Approximate values from a learned model for materials that may not exist

Calculations on OsRhYS5 (C2/m, no. 12) with ML-r2SCAN+rVV10 yield a cohesive energy Ec including the spin-orbit interaction of 5.16 eV atom⁻¹. With ML-r²SCAN, we obtain for Pt2NiMo (Pmmn, no. 59) a cohesive energy Ec including the spin-orbit interaction of 5.41 eV atom⁻¹. Calculations on PdAuSrSb2 (P4/nmm, no. 129) with ML-r²SCAN yield a cohesive energy Ec including the spin-orbit interaction of 3.64 eV atom⁻¹. Calculations on Pb3BaS4 (Cmmm, no. 65) with ML-r2SCAN+rVV10 yield a cohesive energy Ec including the spin-orbit interaction of 3.59 eV atom⁻¹. With ML-r²SCAN, we obtain for Pd2AuCa8 (P-62m) a cohesive energy Ec including the spin-orbit interaction of 3.05 eV atom⁻¹. With ML-r²SCAN, we obtain for KIrF6 (potassium hexafluoroiridate(V)) (R-3, no. 148) a cohesive energy Ec including the spin-orbit interaction of 3.72 eV atom⁻¹. With ML-r²SCAN, we obtain for AgBi3O2(AsO4)2 (P1) a cohesive energy Ec including the spin-orbit interaction of 3.83 eV atom⁻¹. With ML-r2SCAN+rVV10, we obtain for Fe4La2In (P-42m, no. 111) a cohesive energy Ec including the spin-orbit interaction of 4.25 eV atom⁻¹. With ML-r²SCAN, we obtain for YAl2SiNi2 (P63mc) a cohesive energy Ec including the spin-orbit interaction of 4.81 eV atom⁻¹. With ML-r2SCAN+rVV10, we obtain for Bi4Te2S (R-3m) a cohesive energy Ec including the spin-orbit interaction of 2.40 eV atom⁻¹. With ML-r²SCAN, we obtain for ZrRh5 (Cmmm, no. 65) a cohesive energy Ec including the spin-orbit interaction of 5.84 eV atom⁻¹. With ML-r²SCAN, we obtain for Rh2ZnSrS4O17 (P21, no. 4) a cohesive energy Ec including the spin-orbit interaction of 4.56 eV atom⁻¹. Calculations on Al4In8Ga3Rh15 (Immm) with ML-r²SCAN yield a cohesive energy Ec including the spin-orbit interaction of 4.64 eV atom⁻¹. Calculations on Mg8ScY2 (C2/m, no. 12) with ML-r²SCAN yield a cohesive energy Ec including the spin-orbit interaction of 2.38 eV atom⁻¹. Calculations on Ag3Ni4Cd3Ba2Sb7 (P-62m, no. 189) with ML-r²SCAN yield a cohesive energy Ec including the spin-orbit interaction of 3.05 eV atom⁻¹. With ML-r2SCAN+rVV10, we obtain for Al4Ni5Se12 (Pmma, no. 51) a cohesive energy Ec including the spin-orbit interaction of 3.97 eV atom⁻¹.